Machine-learning estimates, not calculations

formula, space group, case, method, migration barrier [eV]
ZnS, F-43m, "Zr migration by the vacancy mechanism, zinc-blende, on Zn's site, paired with a vacancy of Zn, charge 0", estimated r²SCAN, 1.6